film of a-Er0.7Si0.3O1.2N0.3 on 1L-WSe2 / ML-r2SCAN with hybrid band edges (remark: a learned potential made the glass; this method failed a lab check; 4f levels left out) / conduction band discontinuity (Er0.7Si0.3O1.2N0.3 relative to WSe2) 2.34 eV
film of a-Ga2Zr2O7 on 1L-MoTe2 / ML-r2SCAN with hybrid band edges (remark: a learned potential made the glass; this method failed a lab check) / conduction band discontinuity (Ga2Zr2O7 relative to MoTe2) 0.98 eV
amorphous Ti0.9Sr0.1O1.63N0.18 on 4H-SiC / ML-r2SCAN with hybrid band edges (remark: a learned potential made the glass; this method failed a lab check) / conduction band discontinuity (Ti0.9Sr0.1O1.63N0.18 relative to 4H-SiC) -0.58 eV
amorphous SrO on monolayer WSe2 / ML-r2SCAN with hybrid band edges (remark: a learned potential made the glass; this method failed a lab check) / conduction band discontinuity (SrO relative to WSe2) 2.22 eV
film of a-Al0.6Ti0.4O1.7 on GaAs / ML-r2SCAN with hybrid band edges (remark: a learned potential made the glass; this method failed a lab check) / conduction band discontinuity (Al0.6Ti0.4O1.7 relative to GaAs) 1.23 eV
film of a-EuYO3 on GaN / ML-r2SCAN with hybrid band edges (remark: a learned potential made the glass; this method failed a lab check) / conduction band discontinuity (EuYO3 relative to GaN) 1.41 eV
amorphous Hf2Lu2O7 on AlGaAs2 / ML-r2SCAN with hybrid band edges (remark: a learned potential made the glass; this method failed a lab check) / conduction band discontinuity (Hf2Lu2O7 relative to AlGaAs2) 1.36 eV
film of a-Nd0.7Al0.3O1.5 on GaN / ML-r2SCAN with hybrid band edges (remark: a learned potential made the glass; this method failed a lab check; 4f levels left out) / conduction band discontinuity (Nd0.7Al0.3O1.5 relative to GaN) 1.73 eV